Surrogate-model predictions for real and hypothetical materials

[ML-r²SCAN with HSE06 band edges] ZrY2CaO6 [#146], Y-site Sr (Sr_Y) (remark: further charges may be stable): (0/1−) charge transition level above the VBM = 1.06 eV
[ML-HSE] Bi2PdRuHf2 [#122], Bi-site Fe (Fe_Bi) (remark: further charges may be stable): (0/1−) charge transition level above the VBM = 0.08 eV
[ML-r²SCAN with HSE06 band edges] Li3P7 [P212121], C on P's site (remark: further charges may be stable): (0/1−) charge transition level above the VBM = 0.60 eV
[ML-r²SCAN+rVV10 with HSE06 band edges] TaAg3Te4 [#215], native Ta interstitial (Ta_i) (remark: further charges may be stable): (0/1−) charge transition level above the VBM = 1.46 eV
[ML-HSE] Bi2Te3 [#166], Te-site N (N_Te) (remark: further charges may be stable): (0/1−) charge transition level above the VBM = 0.00 eV
[ML-DD-RSH-CAM] La3GaO6 [Cmc21], Cr on Ga's site (remark: further charges may be stable): (0/1−) charge transition level above the VBM = 4.70 eV
[ML-r²SCAN with HSE06 band edges] Bi2O2ICl [#99], vacancy on the Bi sublattice (V_Bi) (remark: further charges may be stable): (0/1−) charge transition level above the VBM = 0.57 eV
[ML-HSE] InCa3BaF12 [#26], native F interstitial (F_i) (remark: further charges may be stable): (0/1−) charge transition level above the VBM = 1.58 eV
[ML-r²SCAN+rVV10 with HSE06 band edges] LiBa2KSb2 [#14], K-site Sc (Sc_K) (remark: further charges may be stable): (0/1−) charge transition level above the VBM = 1.53 eV
[ML-r²SCAN with HSE06 band edges] CdAg2GeSe2S2 [#42], Se-site N (N_Se) (remark: further charges may be stable): (0/1−) charge transition level above the VBM = 0.41 eV
[ML-HSE] SnTiO4 [#8], Sn-site Nb (Nb_Sn) (remark: further charges may be stable): (0/1−) charge transition level above the VBM = 3.72 eV
[ML-DD-RSH-CAM] Ca2Ge2AsP3 [C2], P vacancy (remark: further charges may be stable): (0/1−) charge transition level above the VBM = 0.86 eV
[ML-HSE] Ag2ZnSnTe4 [I-4], Ga on Sn's site (remark: further charges may be stable): (0/1−) charge transition level above the VBM = 0.03 eV
[ML-r²SCAN with HSE06 band edges] ZnCu2SiTeSe3 [#8], Si-site In (In_Si) (remark: further charges may be stable): (0/1−) charge transition level above the VBM = 0.04 eV
[ML-r²SCAN with HSE06 band edges] MgCu2AsS4 [#2], As-site Si (Si_As) (remark: further charges may be stable): (0/1−) charge transition level above the VBM = 0.36 eV
[ML-HSE] BeSiN2 [#33], N-site C (C_N) (remark: further charges may be stable): (0/1−) charge transition level above the VBM = 1.98 eV
[ML-r²SCAN+rVV10 with HSE06 band edges] Cs3BAs2 [#15], B-site Ge (Ge_B) (remark: further charges may be stable): (0/1−) charge transition level above the VBM = 1.14 eV
[ML-HSE] Zn4Se3S [#215], Zn-site Li (Li_Zn) (remark: further charges may be stable): (0/1−) charge transition level above the VBM = 0.10 eV
[ML-DD-RSH-CAM] ScCa2AsS2 [#139], vacancy on the Sc sublattice (V_Sc) (remark: further charges may be stable): (0/1−) charge transition level above the VBM = 0.17 eV
[ML-HSE] SnCdAg2Se2S2 [#5], vacancy on the Ag sublattice (V_Ag) (remark: further charges may be stable): (0/1−) charge transition level above the VBM = 0.06 eV
[ML-r²SCAN with HSE06 band edges] FeP2 [#58], P-site C (C_P) (remark: further charges may be stable): (0/1−) charge transition level above the VBM = 0.97 eV
[ML-r²SCAN+rVV10 with HSE06 band edges] YPSe3S [#2], Y-site Ca (Ca_Y) (remark: further charges may be stable): (0/1−) charge transition level above the VBM = 0.73 eV
[ML-HSE] Nd2ZrSe5 [Pnma], Zr vacancy (remark: further charges may be stable; 4f levels left out): (0/1−) charge transition level above the VBM = 0.52 eV
[ML-DD-RSH-CAM] BaCu2GeSe4 [P3121], In on Se's site (remark: further charges may be stable): (0/1−) charge transition level above the VBM = 1.65 eV
[ML-HSE] Ga2SiO5 [Cmcm], Mn on Ga's site (remark: further charges may be stable): (0/1−) charge transition level above the VBM = 3.40 eV
[ML-DD-RSH-CAM] Zn4SeS3 [#160], H interstitial (H_i) (remark: further charges may be stable): (0/1−) charge transition level above the VBM = 2.30 eV
[ML-HSE] ZrSiO4 [#141], Zr-site Y (Y_Zr) (remark: further charges may be stable): (0/1−) charge transition level above the VBM = 0.29 eV
[ML-r²SCAN+rVV10 with HSE06 band edges] SrS [#225], Sr-site Zn (Zn_Sr) (remark: further charges may be stable): (0/1−) charge transition level above the VBM = 3.38 eV
[ML-HSE] KC3O4N3 [#12], O-site Cl (Cl_O) (remark: further charges may be stable): (0/1−) charge transition level above the VBM = 1.49 eV
[ML-r²SCAN with HSE06 band edges] Sr2P2O7 [#12], Sr-site Li (Li_Sr) (remark: further charges may be stable): (0/1−) charge transition level above the VBM = 1.86 eV
[ML-HSE] Mo2ZrO8 [#12], H interstitial (H_i) (remark: further charges may be stable): (0/1−) charge transition level above the VBM = 4.19 eV